Estimates for ideal, clean interfaces

Calculations on R-3m NaInSe2(01-12) on Pnnm Bi2O2S(021) with ML-predicted r2SCAN+rVV10 yield an ideal work of separation (W_sep) of 0.4 J/m².
Calculations on Pm-3m YMg(110) on I-42d SiO2(110) with ML-predicted r2SCAN+rVV10 (remark: this method failed a lab check: work of separation) yield an ideal work of separation (W_sep) of 2.67 J/m².